Properties predicted by machine learning for real and hypothetical materials:

When Rh in dilute solid solution in fcc copper is calculated with ML-r²SCAN, the dissolution energy from the elemental solute is 0.00 eV.
We ran ML-r²SCAN+rVV10 on Au(001) on TiSi-ended Ti5Si3(10−11) (Mn5Si3 structure) (remark: this method failed a lab check) and found that its ideal work of separation is 3.24 J m-2.